Surrogate-model predictions

estimated r2SCAN+rVV10 predicts that P4mm PbTiO3(100) on Pnma Sb2Se3(101) has a work of separation of 0.47 J/m². estimated r2SCAN+rVV10 predicts that a tetragonal Ta<sub>5</sub>Si<sub>3</sub>(110)/rhombohedral ZnPtF<sub>6</sub>(01-12) stack (remark: this method failed a lab check: work of separation) has a work of separation of 3.89 J/m². estimated r2SCAN+rVV10 predicts that a bcc Li(110)/orthorhombic Li<sub>2</sub>PdO<sub>2</sub>(011) stack (remark: this method failed a lab check: work of separation) has a work of separation of 1.1 J/m². estimated r2SCAN+rVV10 gives an orthorhombic Rb<sub>2</sub>PtS<sub>2</sub>(001)/rhombohedral GeTe(11-20) stack a work of separation of 0.37 J/m². estimated r2SCAN+rVV10 predicts that I41md NbAs(001) on I4/mmm TiGa3(101) has a work of separation of 3.98 J/m². estimated r2SCAN+rVV10 predicts that a bcc W(110)/rhombohedral BiFeO<sub>3</sub>(11-20) stack (remark: this method failed a lab check: work of separation) has a work of separation of 3.27 J/m². estimated r2SCAN+rVV10 predicts that Pm-3m LaPd3(100) on R-3m Ti8C5(01-12) has a work of separation of 3.94 J/m². estimated r2SCAN+rVV10 predicts that Mg(0001)/LiNbO<sub>3</sub>(11−20) (lithium niobate type) (remark: this method failed a lab check: a work of adhesion's change between two substrates) has a work of separation of 1.14 J/m². estimated r2SCAN+rVV10 gives a tetragonal Ti<sub>2</sub>N(110)/cubic Laves phase PrPt<sub>2</sub>(110) stack a work of separation of 3.97 J/m². estimated r2SCAN+rVV10 predicts that a trigonal Sc<sub>2</sub>C(0001)/SiO<sub>2</sub>(101) (I-42d) stack (remark: this method failed a lab check: work of separation) has a work of separation of 3.11 J/m². estimated r2SCAN+rVV10 predicts that Pnma BaCl2(001) on Pnma Ca2Si(001) has a work of separation of 1 J/m². estimated r2SCAN+rVV10 predicts that a δ-NbN(100)/monoclinic Ga<sub>2</sub>S<sub>3</sub>(010) stack (remark: this method failed a lab check: work of separation) has a work of separation of 0.96 J/m².